ML estimates (not simulated directly):

- SrCaMg2S4 (space group P-1): ML-HSE06 predicted band gap 3.79 eV
- La2NiDyO6 (space group P-3m1): ML-HSE06 (remark: 4f levels left out) predicted band gap 0.63 eV